Machine-learning estimates, not calculations

estimated r2SCAN+rVV10 run on P3₂21 CaIr₂P₂(0001)/I4₁/amd LuPO₄(100) finished: work of separation = 1 J/m²
estimated r2SCAN+rVV10 run on I4/mcm Mo₂B(001)/P4₂/mnm CoGa₃(001) finished: work of separation = 4 J/m²
estimated r2SCAN+rVV10 run on Imm2 Cu2GeTe3(010) on P31c Ge3N4(10-10) (remark: this method failed a lab check: work of separation) finished: work of separation = 1.1 J/m²
estimated r2SCAN+rVV10 run on P-3m1 TiTe2(0001) on Fm-3m Na2S(111) (remark: this method failed a lab check: work of separation) finished: work of separation = 0.3 J/m²
estimated r2SCAN+rVV10 run on Pnna BiTaO₄(010)/Pmc2₁ ScAlN₂(100) [wurtzite (11-20)] finished: work of separation = 1.8 J/m²
estimated r2SCAN+rVV10 run on Fm-3m PbS(100)/P2₁3 FeSi(100) finished: work of separation = 1.9 J/m²
estimated r2SCAN+rVV10 run on Fm-3m YH₂(111)/F-43m GaN(111)B (remark: this method failed a lab check: work of separation) finished: work of separation = 2.9 J/m²
estimated r2SCAN+rVV10 run on Im-3m Ta(110) on R-3m PtCoO2(01-12) finished: work of separation = 4.4 J/m²